Neural-network predictions for materials that may not exist (not calculations)

A Mg dopant on an In site in AgInS2 (Pna21) was studied in ML-r2SCAN, against HSE06's band edges, where its energy separation between the deepest defect level and the nearest band edge equals 0.232 eV.
A H interstitial in Cu4TiTe4 (P-43m) was studied in ML-r2SCAN, against HSE06's band edges, where its energy separation between the deepest defect level and the nearest band edge equals 0.59 eV.
Within ML-r2SCAN, against HSE06's band edges, interstitial P in ZnCa2O3 (P-3m1) is found to have an energy separation between the deepest defect level and the nearest band edge of 2.36 eV.
A Ba dopant on an In site in InGa2As3 (Cc) was studied in ML-r2SCAN+rVV10, against HSE06's band edges, where its energy separation between the deepest defect level and the nearest band edge equals 0.271 eV.
A Pb dopant on a Bi site in Bi2O2(SO4) (C2/c) was studied in ML-r2SCAN, against HSE06's band edges, where its energy separation between the deepest defect level and the nearest band edge equals 0.87 eV.
Pb on Sn's site in TiSnO4 (Cmmm) was studied in ML-r2SCAN, against HSE06's band edges, where its energy separation between the deepest defect level and the nearest band edge equals 0.62 eV.
Within ML-r2SCAN+rVV10, against HSE06's band edges, a Cu interstitial in Ga2AsP (P-4m2) is found to have an energy separation between the deepest defect level and the nearest band edge of 0.302 eV.
Within ML-r2SCAN, against HSE06's band edges, a Fe interstitial in LaAg2ScTe2Se2 (P3m1) is found to have an energy separation between the deepest defect level and the nearest band edge of 0.478 eV.
Interstitial H in AgIn3As2Te2 (P-4m2) was studied in ML-r2SCAN+rVV10, against HSE06's band edges, where its energy separation between the deepest defect level and the nearest band edge equals 0.086 eV.
Within ML-r2SCAN, against HSE06's band edges, a Zn interstitial in CaTeO3 (R-3) is found to have an energy separation between the deepest defect level and the nearest band edge of 2.20 eV.
Within ML-r2SCAN, against HSE06's band edges, a Cs dopant on a Ra site in Ra3Te2O9 (P63/mmc) is found to have an energy separation between the deepest defect level and the nearest band edge of 0.96 eV.
Within ML-r2SCAN+rVV10, against HSE06's band edges, Sn on Te's site in Al2GeTe (I-42d) is found to have an energy separation between the deepest defect level and the nearest band edge of 0.61 eV.
Within ML-r2SCAN, against HSE06's band edges, a Cu dopant on a Ga site in Ga7AlP8 (F-43m) is found to have an energy separation between the deepest defect level and the nearest band edge of 0.88 eV.
An In interstitial in AgCuAl2Te4 (I-4) was studied in ML-r2SCAN, against HSE06's band edges, where its energy separation between the deepest defect level and the nearest band edge equals 0.82 eV.
A F interstitial in Zr2ON2 (C2/m) was studied in ML-r2SCAN, against HSE06's band edges, where its energy separation between the deepest defect level and the nearest band edge equals 0.98 eV.
A Ni interstitial in CuHg2AlTe4 (I-4) was studied in ML-r2SCAN+rVV10, against HSE06's band edges, where its energy separation between the deepest defect level and the nearest band edge equals 0.283 eV.